Cs2MgGe3Te8 (room temperature) — ML-estimated electronic permittivity: 6.4